Values estimated by a neural network.

titanium trialuminide on zinc oxide (0001) was studied in ML-DFT-r2SCAN, where its interfacial energy γ equals -3.60 J/m2. amorphous Al46Sr29Ta25 oxide was studied in an ML model of a learned potential, where its volumetric mass density equals 4.87 g/cm³. Within ML-DFT-r2SCAN, the (210) surface of Zr4Li in I4/m is found to have a work function Φ of 3.65 eV. Within ML-DFT-r2SCAN, Cu₂HgIn₂Se₅ in Cm is found to have a ΔEf of -0.48 eV atom⁻¹. Within ML-r2SCAN+rVV10 with HSE06 band edges, a cubic titanium nitride (100)/tetragonal copper cadmium tin sulfide (001) stack (remark: this method failed a lab check) is found to have an electron injection barrier of 0.00 eV. Within ML-r2SCAN+rVV10, C₁₈H₆S₃ in P2₁ (temperature: 300) is found to have an average LTC at 300 K excluding isotope scattering, from r2SCAN Boltzmann transport calculations of 2.84 W m⁻¹ K⁻¹. Sb on Ge's site in GeS in Pnma was studied in ML-DFT-HSE06 (remark: further charges may be stable), where its (1+/0) charge transition level above the VBM equals 1.42 eV. The (001) surface plane of ClFPb in P4/nmm was studied in ML-DFT-r2SCAN, where its ionisation energy equals 7.71 eV. Within an ML model of a dielectric-dependent hybrid with spin–orbit coupling, the lead metastannate/Sr₀.₅Ca₀.₅ZrO₃ interface (substrate: BaHf₀.₇₅Sn₀.₂₅O₃(001)) (remark: this method failed a lab check) is found to have a ΔEc (Sr₀.₅Ca₀.₅ZrO₃ relative to PbSnO₃) of 2.00 eV. a-HfO₂ covered by largely disordered W₃Ba was studied in ML-DFT-r2SCAN (remark: a learned potential made the glass), where its work per unit area to separate the interface without relaxation equals 2.84 J/m2. iridium(111)/niobium monoxide (110) was studied in ML-r2SCAN+rVV10 (remark: this method failed a lab check), where its work of interfacial separation per unit area equals 4.05 J/m2. Within ML-HSE06 with spin–orbit coupling, AlAs0.4375Sb0.5625/In0.5Al0.5As on InP(001) (remark: this method failed a lab check) is found to have a ΔEv (AlAs₀.₄₃₇₅Sb₀.₅₆₂₅ relative to In₀.₅Al₀.₅As) of 0.34 eV. Within ML-DFT-r2SCAN, Ir₅Zr₃ in Cmmm is found to have a ħω_p of 3.98 eV. Within ML-r2SCAN+rVV10, the purple plague (111)/monolayer platinum diselenide junction is found to have an energy per unit area to separate the interface into unrelaxed slabs of 0.91 J/m2. Within ML-DFT-r2SCAN, Ag₂Mn₂O₅Si in P1̄ is found to have a ΔEf of -1.78 eV atom⁻¹. Within ML-DFT-r2SCAN, RbMgBi in Pnma is found to have a bulk modulus K of 21.2 GPa.